Estimates, from a fitted model

ML-estimated bandgap [eV]:
CsTc0.02Ge0.98I3 (R3m): 1.65
ZnCo0.06Ni0.94PtO4: 2.41
Na2RbAs: 0.78
Tb3.9Y0.1TiSe4O4: 0.25
Ag2Ga2GeS6 (Fdd2): 2.76
GaAs0.81Bi0.19 (F-43m): 0.52
GeO1.95Te0.05 (R3m): 3.91
InAgMg2Te4: 1.69
Bi2Tl2SeS3: 0.35
TlDyTe1.95S0.05: 0.94
K2ZnSbHSe4: 2.19
Ga0.77Sb1.23Te0.3: 0.47
Ba2PbO3.92S0.08: 1.50
Cs2SnSb2Se5.92O0.08: 1.37
C16H8I7S11.99Se0.01: 1.77
Na2Cd3Te4: 1.97